Estimates, from a fitted model

# ML-estimated high-frequency dielectric constant; ML-estimated formation enthalpy [eV/atom]; ML-estimated atomic volume [Å³]
LiNbO5Si (Pnma): 3.6 -2.93 11.62
Zn0.93Na0.07O: 3.6 -1.80 12.25
Ga0.85In0.15N: 5.2 -0.61 12.01
La2MgS6Si: 6.1 -1.87 21.9
ISb: 11 -0.20 37.5
NiO4Sm2: 4.7 -3.02 12.60
Ba2Mg2Fe12Se22: 10 -0.66 22.6
Hf0.15Zr0.85N1.33: 10 -1.79 11.25
Al0.37Y0.63N (P63mc): 5.7 -1.71 13.61
LuH0.18F2.82: 2.4 -4.13 11.84
CsFeO8Se2: 3.3 -1.23 16.30
Cr4N5: 16 -0.57 8.64
La2O7Tc2: 6.0 -2.75 12.89
AlIn7P8: 9 -0.39 24.7
Se3Tb2: 9 -2.11 24.7
GaSb3Sr2Zn: 12 -0.72 29.4